Machine-learning estimates, not calculations

With ML-estimated r²SCAN+rVV10, we obtain for rhombohedral Ca<sub>2</sub>AsI(10-14) covered by hexagonal LiPd(0001) (remark: this method failed a lab check: work of separation) a work of separation of 1.29 J m-2.